Estimated by a model fitted to DFT

estimated HSE06 predicts that O on N's site next to Ti on Ga's site in wurtzite GaN (remark: shallow levels aren't counted) has a transition level above valence band (+2/+1) of 2.03 eV.

ML-predicted HSE06 gives F substituting for C paired with F replacing a C atom in 4H-SiC a binding energy of the pair in charge state +2 of 0.93 eV.

ML-HSE06 predicts that the 1NN complex of Mo on the Hf sublattice with Al at a site normally held by Hf in monoclinic HfO2 has a binding energy for E_F pinned at the host's own trapped hole's level of -0.06 eV.

surrogate HSE06 predicts that Cd on the Al sublattice immediately neighbouring the Si-on-Al substitution in α-Al2O3 (remark: shallow levels aren't counted) has a position of the +2/+1 level above the VBM of 0.16 eV.